Output of a DFT surrogate for possibly hypothetical materials (not calculations).

amorphous 72.6SrO-27.4Ta2O5 (mol%) was studied in ML-r2SCAN+rVV10 (remark: a learned potential made the glass), where its modulus of elasticity equals 64 GPa.

Within ML-r2SCAN+rVV10, amorphous 66TeO2-29ZnO-5TiO2 (mol%) (remark: a learned potential made the glass) is found to have a modulus of elasticity of 50 GPa.

amorphous Ti42B35H23 at 2.258 g/cm³ was studied in ML-r2SCAN+rVV10 (remark: a learned potential made the glass), where its modulus of elasticity equals 215 GPa.

a-Ge33B33N34 (2.607 g/cm3) was studied in ML-r2SCAN+rVV10 (remark: a learned potential made the glass), where its modulus of elasticity equals 191 GPa.

amorphous Hf46Nb36Si18 oxide was studied in ML-r2SCAN+rVV10 (remark: a learned potential made the glass), where its modulus of elasticity equals 96 GPa.

amorphous Ge19Sb5Te61Se15 was studied in ML-r2SCAN+rVV10 (remark: a learned potential made the glass), where its modulus of elasticity equals 19 GPa.

Within ML-r2SCAN+rVV10, amorphous Pb58Al40Bi2 oxide (remark: a learned potential made the glass) is found to have a modulus of elasticity of 46 GPa.

Within ML-r2SCAN+rVV10, a-Zr0.97Y0.03O1.371N0.409 (remark: a learned potential made the glass) is found to have a modulus of elasticity of 146 GPa.

amorphous 90.7ZnO-9.3P2O5 (mol%) was studied in ML-r2SCAN+rVV10 (remark: a learned potential made the glass), where its modulus of elasticity equals 81 GPa.

Within ML-r2SCAN+rVV10, amorphous C54Te46 at 2.225 g/cm³ (remark: a learned potential made the glass) is found to have a modulus of elasticity of 57 GPa.

Within ML-r2SCAN+rVV10, a-Si22Sb8Mg15Te55 (remark: a learned potential made the glass) is found to have a modulus of elasticity of 24 GPa.

amorphous 74Ta2O5-26La2O3 (mol%) was studied in ML-r2SCAN+rVV10 (remark: a learned potential made the glass), where its modulus of elasticity equals 86 GPa.